Estimates, from a fitted model

# ML-estimated transverse sound velocity [km s⁻¹]; ML-estimated bulk modulus [GPa]
YBi₆Sn₆: 1.47 50
LuNi0.9Rh0.1Sb: 2.55 110
Na₂Pr₄I₉O₂: 1.47 24
SrPdAu: 1.78 80
Al₅La₄Te: 2.65 59
HoTa₂Au₂: 1.91 150
Mo₅P₁.₅₄B₁.₄₆: 3.73 280
PPt₃: 1.66 230
Sr₅Ca₄Sb₄P₂: 2.48 37
Zn₀.₄₂Co₄Sb₈.₄₅Ge₃.₅₅: 2.51 100
Rh₃N (#62): 3.05 270
Mg₂Ge₀.₃₇₄Si₀.₀₆₆Cd₀.₅₅Bi₀.₀₁: 2.56 48
F₂C: 1.37 5.4
K8Zn15.01Cu2.99Sb28: 1.93 39
Cs₂C₁₇: 4.79 90
CrSiS₂.₇O₀.₃: 2.84 39